R-3m NaErS2(0001) on Fm-3m MgO(100) by ML-r2SCAN+rVV10 with HSE06 band edges (remark: 4f levels left out) → valence band offset (film relative to the substrate) 2.03 eV
SrNiF₆(112̄0) [R3̄m]/CuBSe₂(101) [I4̄2d] heterointerface by ML-r2SCAN+rVV10 with HSE06 band edges → valence band offset (film relative to the substrate) -2.91 eV
CoF₂(110) [P4₂/mnm]/KNbO₃(010) [Amm2] heterointerface by ML-r2SCAN+rVV10 with HSE06 band edges → valence band offset (film relative to the substrate) 0.61 eV
I-42m Cu2ZnGeS4(001) on Fm-3m LiF(100) by ML-r2SCAN+rVV10 with HSE06 band edges → valence band offset (film relative to the substrate) 4.81 eV
LaScO₃(001) [Pnma]/Cs₂O(101̄4) [R3̄m] heterointerface by ML-r2SCAN+rVV10 with HSE06 band edges → valence band offset (film relative to the substrate) -1.34 eV
InGaP₂(112) [P4̄m2] [zincblende (110)]/BaSnO₃(100) [Pm3̄m] heterointerface by ML-r2SCAN+rVV10 with HSE06 band edges → valence band offset (film relative to the substrate) 2.10 eV
I4/mmm Cs2HgO2(001) on P21/c HfO2(11-1) by ML-r2SCAN+rVV10 with HSE06 band edges → valence band offset (film relative to the substrate) 4.18 eV
Li₃P(0001) [P6₃/mmc]/CaMg₂As₂(0001) [P3̄m1] heterointerface by ML-r2SCAN+rVV10 with HSE06 band edges → valence band offset (film relative to the substrate) -0.32 eV
Sc₂Si₂O₇(010) [C2/m]/La₂TiO₅(001) [Pnma] heterointerface by ML-r2SCAN+rVV10 with HSE06 band edges → valence band offset (film relative to the substrate) -0.29 eV
HfS₂(0001) [P3̄m1]/GaS(0001) [P6₃/mmc] heterointerface by ML-r2SCAN+rVV10 with HSE06 band edges → valence band offset (film relative to the substrate) -0.75 eV
Pm-3m KTaO3(110) on I4/mmm Rb2HgO2(001), fit 2 by ML-r2SCAN+rVV10 with HSE06 band edges → valence band offset (film relative to the substrate) -2.94 eV
P4mm BaTiO3(100) on Pna21 CdP2(010) by ML-r2SCAN+rVV10 with HSE06 band edges → valence band offset (film relative to the substrate) -2.36 eV
La₂Zr₂O₇(110) [Fd3̄m]/Ba₂ZrO₄(110) [I4/mmm] heterointerface by ML-r2SCAN+rVV10 with HSE06 band edges → valence band offset (film relative to the substrate) -0.39 eV
K₂S(111) [Fm3̄m]/Ga₂Se₃(010) [Cc] heterointerface by ML-r2SCAN+rVV10 with HSE06 band edges → valence band offset (film relative to the substrate) 0.06 eV
R-3m KLuS2(0001) on P63/mmc Al5C3N(0001) by ML-r2SCAN+rVV10 with HSE06 band edges → valence band offset (film relative to the substrate) 1.85 eV
KInTe₂(100) [I4/mcm]/LaAlO₃(100) [Pm3̄m] heterointerface by ML-r2SCAN+rVV10 with HSE06 band edges → valence band offset (film relative to the substrate) 1.69 eV